β-Al₀.₅In₀.₅GaO₃/β-(Al₀.₆₂₅Ga₀.₃₇₅)₂O₃ heterojunction, (010) orientation, at the in-plane lattice constant of β-Al₀.₂₅Ga₁.₇₅O₃ by an ML model of a dielectric-dependent hybrid + spin-orbit coupling (remark: this method failed a lab check) → electron barrier from the first layer into the second 1.47 eV
SrZrO₃/LaInO₃ heterojunction, (001) orientation, at the in-plane lattice constant of BaHf₀.₇₅Sn₀.₂₅O₃ by an ML model of a dielectric-dependent hybrid + spin-orbit coupling (remark: this method failed a lab check) → electron barrier from the first layer into the second -0.53 eV
Ba0.5Pb0.5TiO3/NaSbO3 on KNbO3(001) by an ML model of a dielectric-dependent hybrid + spin-orbit coupling (remark: this method failed a lab check) → electron barrier from the first layer into the second -1.24 eV
KTaO3/SrSn0.75Ti0.25O3 on Sr0.5Pb0.5Zr0.25Ge0.75O3(001) by an ML model of a dielectric-dependent hybrid + spin-orbit coupling (remark: this method failed a lab check) → electron barrier from the first layer into the second 1.42 eV
SrSnO₃/BaSn₀.₅Ge₀.₅O₃ heterojunction, (001) orientation, at the in-plane lattice constant of PrScO₃ by an ML model of a dielectric-dependent hybrid + spin-orbit coupling (remark: this method failed a lab check) → electron barrier from the first layer into the second -1.91 eV
KNbO3/AgSbO3 on PbTiO3(001) by an ML model of a dielectric-dependent hybrid + spin-orbit coupling (remark: this method failed a lab check) → electron barrier from the first layer into the second -1.44 eV
β-Al₀.₂₅In₀.₂₅Ga₁.₅O₃/β-Al₁.₂₅In₀.₅Ga₀.₂₅O₃ heterojunction, (001) orientation, at the in-plane lattice constant of β-Al₁.₂₅Ga₀.₇₅O₃ by an ML model of a dielectric-dependent hybrid + spin-orbit coupling (remark: this method failed a lab check) → electron barrier from the first layer into the second 0.40 eV
SrTiO3/Ca0.5Pb0.5Sn0.5Ti0.5O3 on PbTiO3(001) by an ML model of a dielectric-dependent hybrid + spin-orbit coupling (remark: this method failed a lab check) → electron barrier from the first layer into the second 0.88 eV
SrHf₀.₅Ge₀.₅O₃/LaAlO₃ heterojunction, (001) orientation, at the in-plane lattice constant of BiScO₃ by an ML model of a dielectric-dependent hybrid + spin-orbit coupling (remark: this method failed a lab check) → electron barrier from the first layer into the second -1.14 eV
β-AlGaO₃/β-Al₀.₂₅In₀.₂₅Ga₁.₅O₃ heterojunction, (001) orientation, at the in-plane lattice constant of β-Ga₂O₃ by an ML model of a dielectric-dependent hybrid + spin-orbit coupling (remark: this method failed a lab check) → electron barrier from the first layer into the second -0.89 eV
β-(Al₀.₃₇₅Ga₀.₆₂₅)₂O₃/β-Al₁.₂₅In₀.₅Ga₀.₂₅O₃ heterojunction, (010) orientation, at the in-plane lattice constant of β-AlGaO₃ by an ML model of a dielectric-dependent hybrid + spin-orbit coupling (remark: this method failed a lab check) → electron barrier from the first layer into the second -0.52 eV
AgNbO₃/KTa₀.₅Nb₀.₅O₃ heterojunction, (001) orientation, at the in-plane lattice constant of CaHf₀.₅Sn₀.₅O₃ by an ML model of a dielectric-dependent hybrid + spin-orbit coupling (remark: this method failed a lab check) → electron barrier from the first layer into the second 0.28 eV
LaGaO₃/BaTiO₃ heterojunction, (001) orientation, at the in-plane lattice constant of AgTaO₃ by an ML model of a dielectric-dependent hybrid + spin-orbit coupling (remark: this method failed a lab check) → electron barrier from the first layer into the second -2.17 eV
β-(Al₀.₇₅Ga₀.₂₅)₂O₃/β-(In₀.₂₅Ga₀.₇₅)₂O₃ heterojunction, (010) orientation, at the in-plane lattice constant of β-Ga₂O₃ by an ML model of a dielectric-dependent hybrid + spin-orbit coupling (remark: this method failed a lab check) → electron barrier from the first layer into the second -1.95 eV
β-Al0.25In0.5Ga1.25O3/β-AlGaO3 on β-Ga2O3(−201) by an ML model of a dielectric-dependent hybrid + spin-orbit coupling (remark: this method failed a lab check) → electron barrier from the first layer into the second 0.88 eV
β-AlIn0.25Ga0.75O3/β-Al1.5In0.5O3 on β-Ga2O3(001) by an ML model of a dielectric-dependent hybrid + spin-orbit coupling (remark: this method failed a lab check) → electron barrier from the first layer into the second 0.27 eV